Co4AlS8 in F-43m by ML-HSE06 → estimated bandgap 0.00 eV
RbSc(SeO4)2 in P-3 by ML-HSE06 → estimated bandgap 6.17 eV
rhombohedral Ta2ZnN4 in R-3 by ML-HSE06 → estimated bandgap 3.45 eV
rhombohedral PbZnBeO3 in R-3 by ML-HSE06 → estimated bandgap 3.83 eV
orthorhombic BiYSiO5 in Pbca by ML-GW (G0W0 from r2SCAN) → estimated bandgap 5.77 eV
monoclinic Cu3AlTiSrO8 in C2/m by ML-HSE06 → estimated bandgap 0.91 eV
triclinic CeTlSiS4 in P-1 by ML-HSE06 → estimated bandgap 3.30 eV
ZnCd3S4 in Pmc21 by ML-HSE06 → estimated bandgap 2.40 eV
orthorhombic InPdSrSe3 in Pnma by ML-HSE06 → estimated bandgap 0.00 eV
tetragonal SnRb2F4 in I4/mmm by ML-HSE06 → estimated bandgap 3.13 eV
triclinic Nb2PS4I2 in P-1 by ML-HSE06 → estimated bandgap 1.90 eV
tetragonal TaRb2I2Cl4 in I4/mmm by ML-HSE06 → estimated bandgap 1.03 eV